## P6₃/mmc Ru(10-11)/I-42d CuGaS₂(110)
ML-r2SCAN+rVV10 results
remark: this method failed a lab check
interfacial work of separation: 2.57 J m⁻²

## (1 1 -1) monoclinic Dy₂TiSiO₆ surface (P2₁/c, no. 14)
ML-DFT (r2SCAN) results
γ_surf: 1.33 J m⁻²

## amorphous Sr₀.₆₈Si₀.₁₈Mg₀.₁₄O₁.₁₈
ML-DFT (r2SCAN) results
remark: a learned potential made the glass
predicted energy gap including band tails: 3.41 eV

## Ca2Au5Sn (P4/mbm)
ML-DFT (r2SCAN) results
plasma frequency ωp: 4.81 eV